Estimates, from a fitted model

# ML-estimated band gap [eV]; ML-estimated enthalpy of formation from the elements [eV/atom]; ML-estimated bulk modulus K [GPa]; ML-estimated volume per atom [Å³]
PdSe0.5S1.5 [Pbca], 0.72, -0.27, 42.1, 19.55
K2FeSn3S0.06Se7.94, 1.48, -0.68, 20.5, 29.6
Rb2Al2Sn3O10, 4.01, -2.40, 126, 13.57
Cs0.2K1.8In2Se5, 2.13, -0.94, 19.4, 30.7
Ag2AlSc0.03Ga0.97S4, 3.01, -0.79, 68, 21.1
Cd0.9Ga0.1O, 2.65, -1.40, 138, 13.56
KYbV2O7, 2.99, -2.86, 62, 15.24
Zn1.8Cd1.2P2, 1.04, -0.29, 69, 19.48
BaCd2As1.6P0.4, 0.67, -0.73, 51, 26.6
Rb0.099K0.011H0.15MnO2.05, 1.29, -1.90, 101, 11.29
AgCl2Rb, 4.09, -1.44, 24.3, 27.5
Tl4BeI5.94Br0.06 [Pbam], 2.84, -0.65, 14.4, 37.8
Na2Hg0.68Zn0.32Ge2S6, 2.79, -0.75, 27.0, 23.8
K5SiP3, 1.69, -0.60, 21.9, 29.2
CsInSnS4, 2.77, -0.90, 18.0, 30.8
SrTeI, 1.68, -1.57, 26.0, 37.3
BaPrCuS1.5O1.5, 2.61, -2.42, 72, 19.47
Tb2Zr0.16Hf1.84O7, 4.85, -3.85, 176, 13.14
Cs3FeSiBr9, 2.71, -1.48, 13.8, 33.8
NaLaSi0.3Ge0.7S4, 3.41, -1.51, 36.8, 23.8
tetragonal NaZnP0.92Sb0.08 [P4/nmm], 1.47, -0.51, 41.9, 19.92
Pr4DyCoRu4O17, 0.46, -2.46, 163, 12.46
FeBiSe, 0.18, -0.19, 63, 21.0
Zr0.5Sn0.5O2, 4.79, -2.90, 199, 11.81
Cu2Gd2O7, 1.41, -2.10, 141, 11.95
CsLa2Cu3S5, 2.03, -1.48, 54, 22.4
Li0.85Na0.15Sb3PbS6, 1.58, -0.48, 30.3, 24.1
Tl3RhI12, 0.94, -0.34, 12.0, 40.4
Sn0.6Mo0.4O2, 1.24, -1.95, 190, 11.71
Cs3NaSn3Se8, 2.13, -0.92, 14.5, 34.4
HfTlAgO3, 2.54, -2.07, 84, 15.40
Mn7Ge5Se6Te10, 0.87, -0.41, 31.5, 26.3